Please note that all values here are machine-learned estimates of the indicated method's results, not actual calculations or measurements. Some random noise has been added.

Estimated HSE06 puts the binding energy (positive if they attract) (between neutral defects) for the Ta-Sb pair (Ta_i–Sb_O) in θ-Al2O3 (C2/m) at 4.3 eV.
For tantalum (110) in contact with polar orthorhombic hafnia-structured hafnium oxide (110) across an interface containing 2.7 atoms/nm² of carbon (remark: this method failed a lab check: a work of adhesion's change between two substrates), we find the estimated r²SCAN+rVV10 work of separation (relaxed separated slabs minus the joined interface, per unit area, with the impurity on its preferred side) to be about 2.0 J/m².
Modelling Bi on Ge's site next to interstitial H in diamond-cubic Ge (Fd-3m) with estimated HSE06, one finds that the binding energy E_b (neutral pair from neutral constituents, positive = bound) is about 0.41 eV.
The estimated r²SCAN result for the bulk-to-interface transfer energy (dopant energy at the best interface site minus that in the semiconductor) of a single arsenic atom replacing Si at the platinum silicide/SiGe (110) interface (remark: an idealized interface) is -1.28 eV.
Within estimated r²SCAN, the interface segregation energy (referenced to the dopant inside the semiconductor, negative if the best interface site attracts it) for the tantalum interstitial at the boundary between silicon (110) and a film of scandium monogermanide (remark: an idealized interface) comes to about -3.0 eV.
The short answer is that the estimated r²SCAN dopant segregation energy (positive if the dopant prefers the semiconductor interior to every interface site) for the iron germanide (FeSi type)/germanium (001) heterointerface hosting selenium substituting for Ge (remark: an idealized interface) is about -2.0 eV.
With estimated r²SCAN, the segregation energy (negative when the best interface site is more stable than a site inside the semiconductor) for the Hf3Si2/silicon (111) heterointerface hosting bismuth at a site normally held by Si (remark: an idealized interface) is -1.40 eV.
With exchange and correlation described by estimated r²SCAN, the solute segregation energy (energy with the dopant at its preferred interface site less that with it in the semiconductor) for scandium monogermanide on germanium (001) with the Be_Ge substitutional defect at the interface (remark: an idealized interface) is -1.68 eV.
We report the estimated HSE06 complex binding energy (neutral pair from neutral constituents, positive = bound) for the F-Zr pair (F(i)–Zr(Hf)) in zircon-type HfSiO4 as 1.6 eV.
Result for the defect in Si made by adding an interstitial sulfur atom to the dopant-decorated vacancy Be2V, estimated HSE06 level, neutral-interstitial binding energy: 6.11 eV.
The relaxed separation work (lower of the values for leaving the impurity on the film or on the substrate) for the rhodium (001)/bixbyite-structured indium oxide (110) interface after the addition of 9.6e14 atoms/cm² of nitrogen (remark: this method failed a lab check: a work of adhesion's change between two substrates), according to estimated r²SCAN+rVV10, is 0.9 J/m².
The estimated HSE06 prediction for the pair binding energy (energy cost of separating the pair) for neutral defects of a pair made of a silver interstitial defect and a copper interstitial defect in hexagonal BN is 0.98 eV.
Entry for beryllium at a site normally held by Si sitting between the PdCoO2 film and the silicon (111) surface (remark: an idealized interface): estimated r²SCAN segregation energy (final minus initial energy as the dopant leaves the semiconductor interior for the best interface site) = about -2.7 eV.
Estimated r²SCAN predicts the dopant segregation energy (positive if the dopant prefers the semiconductor interior to every interface site) for a-Zr0.9Y0.1O1.95 on silicon (001) with sodium at an interstitial site at the interface (remark: an idealized interface; a learned potential made the glass) to be -2.38 eV.
